Machine-learning estimates, not calculations

Compound; Symmetry; System; Functional; Result
3C-SiC; F-43m; complex of an interstitial H atom and an extra Cr atom between lattice sites at nearest-neighbour separation; estimated HSE06; reaction energy gain for Cr_i(+1) + H_i(+1) → Cr_i–H_i(+2) 0.7 eV
w-AlN; -; Hf_Al substitution paired with interstitial nickel; estimated HSE06; fixed-charge binding energy (q = +1) 0.37 eV